Predictions of a model fitted to DFT for materials that may not exist

ML-r²SCAN+rVV10 with HSE06 band edges run on Fm-3m Au(100) on Fm-3m Li3Sb(100) (remark: this method failed a lab check) finished: n-type barrier height = 0.94 eV
ML-r²SCAN run on ordered Ta₀.₂Nb₀.₈Rh (001) in P4/mmm finished: work function = 4.19 eV
ML-r²SCAN run on Au₂CdIn₂ (112̄0) in P6₃/mmc finished: work function = 4.29 eV
ML-r²SCAN with hybrid band edges run on a-B₂O₃ deposited on SiGe₃ (remark: a learned potential made the glass; this method failed a lab check) finished: conduction band offset (insulator relative to the semiconductor) = 4.47 eV
ML-r²SCAN run on Nb₂V₇FeNi₆ in I4/mmm finished: predicted band gap = 0.00 eV
ML-r²SCAN+rVV10 run on Pnma Ru₂Si(001) with an I4₁/amd YSi₂(001) overlayer, fit 2 (remark: this method failed a lab check) finished: work of separation W_sep = 3.78 J m⁻²
an ML model of a learned potential run on amorphous silicon aluminum oxynitride (Si₀.₈₅Al₀.₁₅O₁.₃₇₆N₀.₃₆₆) finished: density = 2.49 g/cm3
ML-HSE06+SOC run on In₀.₁₈₇₅Al₀.₆₈₇₅Ga₀.₁₂₅As/Al₀.₆₂₅Ga₀.₃₇₅As₀.₄₃₇₅P₀.₅₆₂₅ heterojunction on GaAs(001) (remark: this method failed a lab check) finished: valence-band offset (first layer minus the second layer) = 0.22 eV
an ML model of a dielectric-dependent hybrid+SOC run on Ba₀.₅Sr₀.₅HfO₃/NaTa₀.₂₅Nb₀.₇₅O₃ heterojunction on SrTiO₃(001) (remark: this method failed a lab check) finished: valence-band offset (first layer minus the second layer) = -0.17 eV
ML-r²SCAN run on V₃Cu₂P₃N₇O₁₂ in P4̄2m finished: shear modulus of elasticity = 47.1 GPa
an ML model of a dielectric-dependent hybrid+SOC run on BiAl₀.₇₅Ga₀.₂₅O₃/NaNbTe₃ heterojunction on NaSbO₃(001) (remark: this method failed a lab check) finished: valence-band offset (first layer minus the second layer) = 0.22 eV
ML-r²SCAN run on NaMgBr₃ in Pnma finished: shear modulus of elasticity = 15.1 GPa
ML-r²SCAN run on Mg₂SiTe₄ in I4̄ finished: electronic part of the relative permittivity at the r²SCAN level = 6.51
ML-r²SCAN with HSE06 band edges run on film of ZrNi₃ on α-Ga₂O₃(0001) (remark: this method failed a lab check) finished: n-type barrier height = 0.32 eV
ML-r²SCAN with HSE06 band edges run on MgGeP₂ in I4̄2d, phosphorus vacancy (remark: further charges may be stable) finished: (0/−1) defect level above the top of the valence band = 1.06 eV
ML-r²SCAN run on ScCu₂P₂ (113) in P4/nmm finished: surface energy = 0.74 J m⁻²
an ML model of a learned potential run on a-Te₀.₇₅Sb₀.₂₁Si₀.₀₄ finished: density = 5.85 g/cm3
ML-r²SCAN+rVV10 with HSE06 band edges run on Pm3̄m ErMg(110) contact to Cmcm NaAlF₄(010) (remark: this method failed a lab check; 4f levels left out) finished: n-type barrier height = 1.37 eV
ML-r²SCAN run on NaScSe2 in R-3m, (10-14) surface, from the bulk band edges finished: valence band maximum below the vacuum level = 5.17 eV
ML-GGA-PBEsol run on Sr₂ZnCu₈Pt₃ in P1̄ finished: shear modulus of elasticity = 42.5 GPa
ML-r²SCAN with HSE06 band edges run on CdGa₄Sb₄Se in R3m, antimony antisite on the selenium site (remark: further charges may be stable) finished: (0/−1) defect level above the top of the valence band = 0.01 eV
ML-r²SCAN+rVV10 run on Ca₂Ag₅Rh₅ in Cmmm, neutral rhodium vacancy, at the Rh-rich extreme finished: formation energy = 0.80 eV
ML-r²SCAN+rVV10 with HSE06 band edges run on Fm3̄m Co₂FeAl(100) contact to Fm3̄m KF(100) (remark: this method failed a lab check) finished: n-type barrier height = 1.94 eV
ML-r²SCAN+rVV10 run on a-Si₀.₈B₀.₁₆Zn₀.₀₄O₁.₈₈ (remark: a learned potential made the glass) finished: elastic modulus = 55 GPa
ML-r²SCAN+U+rVV10 run on AgVI₃ in C2/m finished: valence-band hole effective mass = 4.0 m_e
ML-r²SCAN run on Pb2Zn in I4/mcm, (110) surface finished: work function = 3.92 eV
ML-r²SCAN+D3 run on a-Se₀.₇₆Si₀.₁Ge₀.₀₉As₀.₀₅ (remark: a learned potential made the glass) finished: formation energy = -0.16 eV/atom
ML-r²SCAN run on Y₆Au₂S in P2₁/c finished: predicted band gap = 0.00 eV
ML-r²SCAN run on Fe electrode on a-ZrO₂, with 7 O/nm² at the interface (remark: a learned potential made the glass) finished: work of separation with slabs frozen at the interface geometry = 2.73 J m⁻²
ML-r²SCAN+rVV10 with HSE06 band edges run on Pmmn CrSBr(001) on a Pn3̄m Cu₂O(110) substrate finished: valence-band offset (film minus the substrate) = -0.80 eV
ML-r²SCAN run on Dy₂WO₆ in P2₁2₁2₁ finished: m_e* = 7.5 m_e
ML-BEEF-vdW, on RPBE's structures run on SiOs₂ (101̄2) in P6₃/mmc finished: energy of adsorption E_ad of nitrogen at the BEEF-vdW level = -0.82 eV